These calculated values have been blurred a little, so none is exact

{"compound": "4H-SiC", "space_group": "P63mc", "system": "Ga in place of one Si atom beside a B_Si substitution", "method": "approximate HSE06", "complex binding energy, B_Si(0) + Ga_Si(0) → B_Si–Ga_Si(0) [eV]": 0.77}
{"compound": "α-quartz SiO2", "system": "nearest-neighbor pair of a Si vacancy and an O vacancy", "method": "approximate HSE06", "remark": "a lower state of v_O–v_Si(+2) may be missing; v_O–v_Si(+2) may not be converged", "association energy for v_O(+2) + v_Si(0) → v_O–v_Si(+2) [eV]": 3.94}
{"compound": "c-In2O3", "system": "W substituting for In as a nearest neighbour of Ga occupying one In site", "method": "approximate HSE06", "pair binding energy for a Fermi level at mid-gap [eV]": -0.34}
{"compound": "sapphire (Al2O3)", "system": "Ca_Al-V_Al pair", "method": "approximate HSE06", "remark": "Ca_Al–v_Al(0) can rearrange into a lower defect; Ca_Al–v_Al(-1) can rearrange into a lower defect; Ca_Al–v_Al can rearrange into a lower defect", "thermodynamic charge transition level (0/-1) from the valence band [eV]": 2.36}
{"compound": "diamond", "system": "Sn on C's site next to a vacancy of C", "method": "approximate HSE06", "binding energy with the Fermi level at the valence band's top [eV]": 9.37}
{"compound": "HfZrO4", "space_group": "Pc", "system": "complex of C at an O site and substitutional Y on the Hf sublattice, an ordered alloy", "method": "approximate HSE06", "ε(-1/-2) measured down from the conduction band edge [eV]": 2.02}
{"compound": "hafnon, HfSiO4", "system": "one Ti atom in place of a host Hf atom directly beside substitutional F on the O site", "method": "approximate HSE06", "0/-1 charge-state transition energy above the VBM [eV]": 5.67}
{"compound": "β-Ga2O3", "system": "Si atom occupying a Ga site paired with a Sn atom occupying a Ga site", "method": "approximate HSE06", "remark": "at or just beyond a band edge in HSE06", "energy of the +2/0 transition below the conduction band bottom [eV]": -0.35}
{"compound": "GaN", "system": "In interstitial in the +3 charge state, wurtzite", "method": "approximate HSE06", "remark": "In r2SCAN a form with the displaced host atom further from the guest, or the host further rearranged, lies up to 0.3 eV below the lowest compact form", "rate-limiting migration barrier (within the (0 0 1) plane) [eV]": 0.86}
{"compound": "monoclinic HfO2", "system": "interstitial N as a nearest neighbour of Nb at a site normally held by Hf", "method": "approximate HSE06", "remark": "Nb_Hf–N_i(-2) can rearrange into a lower defect; Nb_Hf–N_i can rearrange into a lower defect", "transition level for 0/-2 relative to the VBM [eV]": 2.85}
{"compound": "h-BN", "space_group": "P63/mmc", "system": "C_B-N_B complex", "method": "approximate HSE06", "(+1/0) level measured from the valence band maximum [eV]": 3.62}